formula  space group  theory  minimum unscreened plasma energy over polarizations [eV]
LiHf4Al23Zn4Ni  P3m1  ML-r2SCAN meta-GGA  2.6
Sc8AgGa2  No. 12  ML-r2SCAN meta-GGA  1.3
MgCu5Pd8PtAu8  Cmmm  ML-r2SCAN meta-GGA  5.3
Sr2AgSn5  No. 107  ML-r2SCAN meta-GGA  3.0
RuRh5Si4  No. 12  ML-r2SCAN meta-GGA  2.7
KCu2S2  No. 139  ML-r2SCAN meta-GGA  0.9
Lu6HfGa6Cu2Os2  No. 12  ML-r2SCAN meta-GGA  2.0
WIrO4  No. 65  ML-r2SCAN+U  1.9
Nb2HfIn  No. 139  ML-r2SCAN meta-GGA  3.5
Pd12Cu3Sn  No. 123  ML-r2SCAN meta-GGA  4.3
Mg3ScP4Ir4  No. 62  ML-r2SCAN meta-GGA  2.0
Ba2Pd4InSn  No. 164  ML-r2SCAN meta-GGA  1.7
HfIr6Al5  No. 71  ML-r2SCAN meta-GGA  2.4
Y5ZnGa4  No. 123  ML-r2SCAN meta-GGA  2.6
Ba4Pd2SnBi  Fmmm  ML-r2SCAN meta-GGA  1.1
Ba8Ga35Sn5  No. 148  ML-r2SCAN meta-GGA  2.2
FeCu9Al2  No. 123  ML-r2SCAN meta-GGA  5.3
Sc6ZnV5  Cmmm  ML-r2SCAN meta-GGA  1.7
Zn8Cu12Ag5Pd15  No. 161  ML-r2SCAN meta-GGA  5.1
Y2Sc2Co3Si8Pd8  No. 123  ML-r2SCAN meta-GGA  2.7
Ba3Al4In8Rh3N6  No. 164  ML-r2SCAN meta-GGA  0.5
Ca6La4Co3Ir5Au2  No. 10  ML-r2SCAN+rVV10  1.4
Hf4Zr4CuSb16Ir5  No. 44  ML-r2SCAN meta-GGA  1.4
Fe4SnSb  No. 189  ML-r2SCAN meta-GGA  3.5